Approximate values: calculated results with some random noise added.

With exchange and correlation described by approximate r2SCAN+rVV10 with HSE06 band edges, the conduction band step from PtTeSe to HfSe2 for a HfSe2/PtTeSe van der Waals heterostructure is -0.18 eV.
The approximate r2SCAN+rVV10 with HSE06 band edges data give the conduction band step from GeI2 to BN for BN on GeI2 as 2.26 eV.
The conduction band step from WSeTe to MoSTe that approximate r2SCAN+rVV10 with HSE06 band edges assigns to a MoSTe/WSeTe van der Waals heterostructure is about -0.3 eV.
Next is GaSe on Mo0.5W0.5Se2, where approximate r2SCAN+rVV10 with HSE06 band edges puts the conduction band step from Mo0.5W0.5Se2 to GaSe at 0.5 eV.
Result for Bi2Te3 on MoS2, approximate r2SCAN+rVV10 with HSE06 band edges level, conduction band step from MoS2 to Bi2Te3: about -0.85 eV.
In this work, the conduction band step from ZrNBr to Sb2Te2Se for Sb2Te2Se on ZrNBr at the approximate r2SCAN+rVV10 with HSE06 band edges level is about -0.17 eV.
The predicted conduction band step from ZrSSe to BiITe for a BiITe/ZrSSe van der Waals heterostructure, using approximate r2SCAN+rVV10 with HSE06 band edges, is about 0.4 eV.
Within approximate r2SCAN+rVV10 with HSE06 band edges, the conduction band step from PtSSe to MoSSe for a MoSSe/PtSSe van der Waals heterostructure comes to 0.83 eV.
Note that the approximate r2SCAN+rVV10 with HSE06 band edges conduction band step from phosphorene to SbI3 for a SbI3/phosphorene van der Waals heterostructure is about -0.4 eV.
If you need the conduction band step from WS2 to PtSeS for a PtSeS/WS2 van der Waals heterostructure, approximate r2SCAN+rVV10 with HSE06 band edges gives about -1.29 eV.
